Estimates for ideal, clean interfaces

orthorhombic CrB(111)/orthorhombic ZrGe(001) junction; estimated r²SCAN+rVV10; W_sep 2.66 J m⁻²
orthorhombic NbB(001)/hexagonal ScAl₃C₃(0001) junction; estimated r²SCAN+rVV10 (remark: this method failed a lab check: work of separation); W_sep 2.25 J m⁻²
MoC(101̄1) covered by Co(0001); estimated r²SCAN+rVV10 (remark: this method has passed no lab check, and failed one on pairs that react); W_sep 4.01 J m⁻²
rhombohedral RbErO₂(101̄4)/trigonal SiO₂(101̄1) junction; estimated r²SCAN+rVV10; W_sep 2.01 J m⁻²
Ta₂Si(112) covered by CuPd(110); estimated r²SCAN+rVV10 (remark: this method has passed no lab check, and failed one on pairs that react); W_sep 4.01 J m⁻²
hexagonal LaGa₂(0001)/cubic Xe(111) junction; estimated r²SCAN+rVV10 (remark: this method failed a lab check: work of separation); W_sep 0.25 J m⁻²
orthorhombic Pd₂B(101)/orthorhombic IrGe(001) junction; estimated r²SCAN+rVV10; W_sep 2.85 J m⁻²
Cu(111) on Pd-ended PdCoO2(0001) (delafossite structure); estimated r²SCAN+rVV10 (remark: this method has passed no lab check, and failed one on pairs that react); W_sep 4.21 J m⁻²
tetragonal WSi₂(101)/tetragonal In(101) junction; estimated r²SCAN+rVV10; W_sep 1.64 J m⁻²
orthorhombic V₂C(010)/trigonal MgBr₂(0001) junction; estimated r²SCAN+rVV10 (remark: this method failed a lab check: work of separation); W_sep 0.56 J m⁻²
monoclinic Ga₂Se₃(010)/cubic Li₂S(110) junction; estimated r²SCAN+rVV10; W_sep 0.95 J m⁻²
TaN(101̄0) (P6̄m2)/orthorhombic BiInO₃(110) junction; estimated r²SCAN+rVV10 (remark: this method failed a lab check: work of separation); W_sep 1.07 J m⁻²
trigonal CaCd₂P₂(0001)/monoclinic ZrSe₃(001) junction; estimated r²SCAN+rVV10; W_sep 0.53 J m⁻²
Li₃PO₄(110) covered by La(111); estimated r²SCAN+rVV10 (remark: this method failed a lab check: a work of adhesion's change between two substrates); W_sep 0.71 J m⁻²
SiO₂(101) (I4̄2d)/orthorhombic FeSe₂(001) junction; estimated r²SCAN+rVV10; W_sep 1.42 J m⁻²
trigonal Ti₃O(0001)/cubic ZnTe(111)A junction; estimated r²SCAN+rVV10 (remark: this method failed a lab check: work of separation); W_sep 2.22 J m⁻²
P63/mmc TlInS2(0001) on Cmcm BaZnOS(001); estimated r²SCAN+rVV10; W_sep 0.49 J m⁻²
Fm-3m Ir(100) on Fm-3m Rh(110); estimated r²SCAN+rVV10; W_sep 5.55 J m⁻²
trigonal Sb₂Te(0001)/cubic Ar(100) junction; estimated r²SCAN+rVV10 (remark: this method failed a lab check: work of separation); W_sep 0.14 J m⁻²
orthorhombic Mo₂C(101)/monoclinic Pt₆Si₅(001) junction; estimated r²SCAN+rVV10; W_sep 3.97 J m⁻²
Y₂Si₂O₇(111) covered by TiN(001); estimated r²SCAN+rVV10 (remark: this method failed a lab check: a work of adhesion's change between two substrates); W_sep 0.95 J m⁻²
R-3m Sb(0001) on Im-3m K(100); estimated r²SCAN+rVV10; W_sep 0.65 J m⁻²
TiSi₂(001) (Fddd)/tetragonal CuAu(001) junction; estimated r²SCAN+rVV10; W_sep 3.44 J m⁻²
cubic HfMo₂(110)/hexagonal CdS(112̄0) junction; estimated r²SCAN+rVV10 (remark: this method failed a lab check: work of separation); W_sep 2.44 J m⁻²